Estimates from a network trained on simulations for real and hypothetical materials (not calculations).

Ba8MgZn16B2As4 (space group C222, orthorhombic); ML-r²SCAN; absorption cross section per unit volume of a small sphere in water from 400 to 700 nm: 16.3 μm²/μm³
BiPa3S8 (space group R-3m, rhombohedral); ML-r²SCAN+rVV10; absorption cross section per unit volume of a small sphere in water from 400 to 700 nm: 3.76 μm²/μm³
ZrV2Ir2 (space group I4/mmm, tetragonal); ML-r²SCAN; absorption cross section per unit volume of a small sphere in water from 400 to 700 nm: 10.6 μm²/μm³
Y4COSe2 (space group P2/m, monoclinic); ML-r²SCAN; absorption cross section per unit volume of a small sphere in water from 400 to 700 nm: 16.4 μm²/μm³
Sc3Mn4Rh3O18 (space group P2/c); ML-r²SCAN+U; absorption cross section per unit volume of a small sphere in water from 400 to 700 nm: 7.24 μm²/μm³
La5Sb2PSe (space group P4/mmm, tetragonal); ML-r²SCAN+rVV10; absorption cross section per unit volume of a small sphere in water from 400 to 700 nm: 13.4 μm²/μm³
Sr2Zr4Ni3Te12 (space group P-3m1); ML-r²SCAN+rVV10; absorption cross section per unit volume of a small sphere in water from 400 to 700 nm: 15.7 μm²/μm³
Y2Pd3CuAs4 (space group P-4m2, tetragonal); ML-r²SCAN; absorption cross section per unit volume of a small sphere in water from 400 to 700 nm: 16.4 μm²/μm³
Hf3Zn4Ga2 (space group C2/m, monoclinic); ML-r²SCAN; absorption cross section per unit volume of a small sphere in water from 400 to 700 nm: 13.7 μm²/μm³
MgNi5Al4 (space group C2/m); ML-r²SCAN; absorption cross section per unit volume of a small sphere in water from 400 to 700 nm: 21.8 μm²/μm³
CaMg2Sn9 (space group R-3m, rhombohedral); ML-r²SCAN; absorption cross section per unit volume of a small sphere in water from 400 to 700 nm: 8.46 μm²/μm³
Ca8Mg2Ag (space group Imm2, orthorhombic); ML-r²SCAN; absorption cross section per unit volume of a small sphere in water from 400 to 700 nm: 56.8 μm²/μm³
Ca4Ni2Au5 (space group Pmm2, orthorhombic); ML-r²SCAN; absorption cross section per unit volume of a small sphere in water from 400 to 700 nm: 23.5 μm²/μm³
BaCu3Ga2 (space group Cmmm, orthorhombic); ML-r²SCAN; absorption cross section per unit volume of a small sphere in water from 400 to 700 nm: 21.3 μm²/μm³
La7Rh5 (space group P-1, triclinic); ML-r²SCAN; absorption cross section per unit volume of a small sphere in water from 400 to 700 nm: 13.2 μm²/μm³
Y2Ag5Zn12 (space group R-3m); ML-r²SCAN; absorption cross section per unit volume of a small sphere in water from 400 to 700 nm: 19.5 μm²/μm³